These notes report only estimates from a machine-learned model of what the named methods would give, not calculations or measurements. Some random noise has been added.

Property: relaxed work of adhesion; system: the Ag(111)/HfO₂(111) (baddeleyite structure) interface with a sheet density of 8.2e14 boron atoms per cm² (remark: not checked against measurements); ML-estimated r2SCAN value: 0.5 J/m2.
What does ML-estimated r2SCAN+rVV10 give for the impurity-modified work of separation of CoAl(110) on MoB₂(10-14) (rhombohedral MoB₂ type) with 7.1e14 atoms/cm² of nitrogen where the two meet (remark: this method has passed no lab check, and failed one on pairs that react)? 3.00 J/m2.
The relaxed interfacial work of separation for O-ended PdCoO₂(0001) (delafossite type) covered first with sulfur at 0.14 monolayer coverage and then with Ru(0001) (remark: this method has passed no lab check, and failed one on pairs that react), according to ML-estimated r2SCAN+rVV10, is 2.7 J/m2.
The ML-estimated r2SCAN value of the relaxed separation work (lower of the values for leaving the impurity on the film or on the substrate) for Ti₅Si₃(10-10) (Mn5Si3 type) coated with W(110), with 0.86 ML of chlorine at the boundary (remark: not checked against measurements) is 1.8 J/m2.
In this work, the relaxed separation energy per unit area for TiN(001) bonded to Zr-ended SrZrO₃(010) (orthorhombic perovskite type) with boron at an areal density of 12.6 nm^-2 in between (remark: not checked against measurements) at the ML-estimated r2SCAN level is 1.0 J/m2.
For an overlayer of Ir(001) on Ta₂O₅(110) (B-type pentoxide type) with oxygen impurities at 4.1e14 cm⁻² at the buried interface (remark: not checked against measurements), ML-estimated r2SCAN gives the impurity-modified work of separation as 0.44 J/m2.
Our ML-estimated r2SCAN estimate of the work of adhesion (energy per area to part the interface into relaxed surfaces, leaving the impurity where the energy is lower) for the Mo(110)/Sc₂O₃(110) (bixbyite type) interface with carbon at a dose of 8.8e14 cm^-2 (remark: not checked against measurements) is 0.7 J/m2.
In the ML-estimated r2SCAN description of In₂O₃(110) (bixbyite structure) covered first with carbon at a dose of 4.8e14 cm^-2 and then with Sc(0001) (remark: not checked against measurements), the work of separation (relaxed, with the impurity staying on whichever surface gives the lower energy) is about 5.3 J/m2.
Question: For the interface between TiN(001) and C-ended W₂C(110) (ζ-Fe2N type) containing nitrogen at a dose of 5.0e14 cm^-2 (remark: this method has passed no lab check, and failed one on pairs that react), what is the relaxed interfacial work of separation in ML-estimated r2SCAN+rVV10? Answer: about 1.48 J/m2.
Applied to the Cd(0001)/Al-ended Ti₂AlN(0001) (211 MAX type) interface after the addition of boron at an areal density of 9.3 nm^-2 (remark: this method has passed no lab check, and failed one on pairs that react), ML-estimated r2SCAN+rVV10 gives the work of adhesion (energy per area to part the interface into relaxed surfaces, leaving the impurity where the energy is lower) as 0.41 J/m2.
The predicted work of separation (relaxed separated slabs minus the joined interface, per unit area, with the impurity on its preferred side) for Sb(0001) on TaN-ended TaN(11-21) (ε-TaN structure) with aluminum at 0.44 monolayer coverage between them (remark: this method has passed no lab check, and failed one on pairs that react), using ML-estimated r2SCAN+rVV10, is 1.2 J/m2.
The work of separation (relaxed, with the impurity staying on whichever surface gives the lower energy) for the Cu(111)-on-MoSi-ended Mo₃Si(001) (A15 type) interface carrying 2/3 ML of titanium (remark: not checked against measurements), according to ML-estimated r2SCAN, is 3.03 J/m2.
Turning to the interface between Co(0001) and Ta-ended TaN(10-11) (tungsten carbide structure) containing 1.4e15 sulfur atoms per square centimetre (remark: this method has passed no lab check, and failed one on pairs that react), the ML-estimated r2SCAN+rVV10 work of separation amounts to about 2.3 J/m2.
Applied to a layer of Co(0001) on a substrate of TiN(110) (rock salt type) with phosphorus impurities at 4.8e14 cm⁻² sandwiched between them (remark: not checked against measurements), ML-estimated r2SCAN gives the work of separation after relaxation as 3.0 J/m2.
Question: For the interface between Cu(001) and ZrO₂(-111) (baddeleyite structure) containing hydrogen at 4.5 atoms per nm² (remark: not checked against measurements), what is the separation energy per unit area (after relaxation, impurity kept on the side that minimizes the energy) in ML-estimated r2SCAN? Answer: 0.8 J/m2.
The short answer is that the ML-estimated r2SCAN work of separation (relaxed separated slabs minus the joined interface, per unit area, with the impurity on its preferred side) for Sb(0001) deposited over an amount of oxygen equivalent to 1.29 ML on MoO₂(010) (tugarinovite type) (remark: not checked against measurements) is 0.42 J/m2.
Using ML-estimated r2SCAN+rVV10, we find that the relaxed separation work for the Au(111)/Nb-ended NbB₂(0001) (aluminium diboride type) boundary decorated with an amount of fluorine equivalent to 0.62 ML (remark: this method has passed no lab check, and failed one on pairs that react) is 0.9 J/m2.
For HfC(001) (rock salt type) coated with Cd(0001), with 12.1 atoms/nm² of hydrogen at the boundary (remark: not checked against measurements), we find the ML-estimated r2SCAN separation energy per unit area (after relaxation, impurity kept on the side that minimizes the energy) to be 0.4 J/m2.
